Surrogate-model predictions

Sb (0001) deposited on RuSi (110) by ML-estimated r2SCAN+rVV10 (remark: this method has passed no lab check, and failed one on pairs that react) => work of separation W_sep 1.1 J m⁻²
LaFeO3 (100) on a cubic CdSe (110) substrate by ML-estimated r2SCAN+rVV10 => work of separation W_sep 0.7 J m⁻²
HfS3 (001) on a GdNbO4 (010) substrate by ML-estimated r2SCAN+rVV10 => work of separation W_sep 0.3 J m⁻²
P-3m1 CaI2(0001) on Pn-3m Cu2O(111) by ML-estimated r2SCAN+rVV10 => work of separation W_sep 0.3 J m⁻²
NbIr (110) on a Ta2B (101) substrate by ML-estimated r2SCAN+rVV10 => work of separation W_sep 5.4 J m⁻²
Y2C (0001) on a La2BiO2 (101) substrate by ML-estimated r2SCAN+rVV10 => work of separation W_sep 1.8 J m⁻²
FeB (001) on a ZnTe (110) substrate by ML-estimated r2SCAN+rVV10 (remark: this method failed a lab check: work of separation) => work of separation W_sep 1.2 J m⁻²
Pm-3m Sc3InN(100) on Fm-3m Al(100) by ML-estimated r2SCAN+rVV10 => work of separation W_sep 2.4 J m⁻²